# Properties predicted by machine learning (not calculations)

Within ML-r2SCAN+rVV10, monoclinic Mg$_2$Te$_3$ (space group C2/c) (at 300 K) is found to have an isotopically pure κ$_{ph}$ of 1.44 W m-1 K-1.
orthorhombic VPbKO$_4$ (space group Pnma) was studied in ML-DFT-r2SCAN, where its Tr(κ$_L$)/3 of the isotopically pure material at 300 K (BTE, r2SCAN functional) equals 0.90 W m-1 K-1.
Within ML-r2SCAN+rVV10, trigonal MnGe$_8$Pb$_7$Se$_{16}$ (space group P3m1) (temperature: 300) is found to have a Tr(κ$_L$)/3 of the isotopically pure material at 300 K (BTE, r2SCAN functional) of 0.87 W m-1 K-1.
Within ML-DFT-r2SCAN, Rb2NaP3O9 (space group P213) (temperature: 300) is found to have a Tr(κ$_L$)/3 of the isotopically pure material at 300 K (BTE, r2SCAN functional) of 0.56 W m-1 K-1.
Within ML-DFT-r2SCAN, Y2Te2MoO8 (space group P1) (at 300 K) is found to have an isotopically pure κ$_{ph}$ of 2.64 W m-1 K-1.
Within ML-DFT-r2SCAN, CaScGaO4 (space group Pnma) (temperature: 300) is found to have a Tr(κ$_L$)/3 of the isotopically pure material at 300 K (BTE, r2SCAN functional) of 8.7 W m-1 K-1.
monoclinic GaNaSb$_2$ (space group P2$_1$/c) (at 300 K) was studied in ML-r2SCAN+rVV10, where its isotopically pure κ$_{ph}$ equals 1.27 W m-1 K-1.
Within ML-DFT-r2SCAN, cubic RuCaSrH$_6$ (space group F$\bar{4}$3m) (temperature: 300) is found to have a Tr(κ$_L$)/3 of the isotopically pure material at 300 K (BTE, r2SCAN functional) of 10.8 W m-1 K-1.